Surrogate-model predictions.

Compound, Method, Remark, Energy of formation [eV per atom]
amorphous 27.1Ga2O3-52.9MgO-15.7In2O3-4.3SnO2 (mol%), ML-r2SCAN+rVV10, a learned potential made the glass, -2.23